Estimated by a model fitted to DFT

{"compound": "monoclinic hafnium oxide", "space_group": "#14", "system": "sodium interstitial complexed with a sulfur substitutional on oxygen", "method": "ML-estimated HSE06", "binding energy (positive if they attract) (between neutral defects) [eV]": 0.34}